Estimates for ideal, clean interfaces

Within surrogate r2SCAN+rVV10, cubic HoTl(100) grown on monoclinic CoGe(001) is found to have a work of separation W_sep of 3.8 J/m^2.
P2/c Lu2WO6(101) on I-42d SiO2(110) was studied in surrogate r2SCAN+rVV10, where its work of separation W_sep equals 2.3 J/m^2.
cubic K2PtCl6(100) grown on B1 CdO(100) was studied in surrogate r2SCAN+rVV10, where its work of separation W_sep equals 0.3 J/m^2.
Within surrogate r2SCAN+rVV10, cubic PtSn2(110) grown on CaCu5-type YCo5(11-21) is found to have a work of separation W_sep of 2.7 J/m^2.
Within surrogate r2SCAN+rVV10, P-4m2 AlInAs2(100) [zincblende (110)] on I-42m Cu2CdGeTe4(001) is found to have a work of separation W_sep of 0.5 J/m^2.
tetragonal Pd4S(110) grown on tetragonal Ta2B(101) was studied in surrogate r2SCAN+rVV10, where its work of separation W_sep equals 5.2 J/m^2.
rhombohedral perovskite LaCuO3(01-12) grown on rhombohedral NaNO3(10-14) was studied in surrogate r2SCAN+rVV10 (remark: this method failed a lab check: work of separation), where its work of separation W_sep equals 0.8 J/m^2.
the interface between Ni(001) and Mo-terminated cubic perovskite-type SrMoO3(001) was studied in surrogate r2SCAN+rVV10 (remark: this method has passed no lab check, and failed one on pairs that react), where its work of separation W_sep equals 2.8 J/m^2.
Within surrogate r2SCAN+rVV10, hexagonal AlB2(0001) grown on hexagonal MoSe2(0001) (remark: this method failed a lab check: work of separation) is found to have a work of separation W_sep of 0.4 J/m^2.
Within surrogate r2SCAN+rVV10, the interface between Cr(110) and CuAl2-type Ni2B(112) (remark: this method has passed no lab check, and failed one on pairs that react) is found to have a work of separation W_sep of 4.5 J/m^2.
tetragonal FePt(001) grown on rhombohedral NaHF2(11-20) was studied in surrogate r2SCAN+rVV10 (remark: this method failed a lab check: work of separation), where its work of separation W_sep equals 0.6 J/m^2.
hexagonal Ru(10-10) grown on cubic FeCo(110) was studied in surrogate r2SCAN+rVV10, where its work of separation W_sep equals 4.7 J/m^2.
Within surrogate r2SCAN+rVV10, cubic Cu3NbSe4(100) grown on sulvanite-type Cu3VSe4(100) is found to have a work of separation W_sep of 1.3 J/m^2.
the interface between Sr(111) and β-YF3-type YF3(111) was studied in surrogate r2SCAN+rVV10 (remark: this method failed a lab check: a work of adhesion's change between two substrates), where its work of separation W_sep equals 0.8 J/m^2.
Within surrogate r2SCAN+rVV10, orthorhombic Pt3Ge2(100) grown on cubic Ca3BiN(110) (remark: this method failed a lab check: work of separation) is found to have a work of separation W_sep of 1.9 J/m^2.
tetragonal MoSi2(101) grown on hexagonal Ru(0001) was studied in surrogate r2SCAN+rVV10, where its work of separation W_sep equals 4.6 J/m^2.